Estimates, from a fitted model

# ML-estimated average volume per atom [Å³]; ML-estimated θ_D [kelvin]
Na20ZnP2Se2O14 15.17, 392
AlGeS2 20.5, 313
Nb4CoS8 17.41, 366
K4Nd3GaSe8 29.7, 205
KBiF4 16.07, 255
Te2N7 17.55, 186
NbCuH6NO5 9.04, 392
Ga4Ag2Mo2Se5S20 24.7, 205
Li2ZrBaS4 22.5, 291
Ba0.8Y0.2FeO2.71 13.42, 424
NiC4BrO4 17.81, 231
ZnH7C2NBr2O2 12.36, 247
BaPd2Ni3 16.68, 292
CsLiMoP2O9 15.26, 322
Rb3In2As3 (Cmce) 33.7, 160
Na2VNO6 12.94, 345
Rb2BiF6 18.24, 183
Cl5CuMo2 22.0, 195
Zr9Ge5O28 10.76, 611
K5LiBr2O4 22.8, 240
Ce5V2O12 14.37, 381
K2MnO3 15.42, 354
Rb2HfOsSe5 28.6, 152
V2AgS2Cl6O6 19.38, 200